Estimated by a model fitted to DFT

monoclinic hafnium oxide in P21/c, No. 14, Al_Hf-Ni_i associate
functional: surrogate HSE06
pair binding energy (energy released on pairing) for Al_Hf^- + Ni_i^+ ⇌ (Al_Hf–Ni_i)^0: 1.17 eV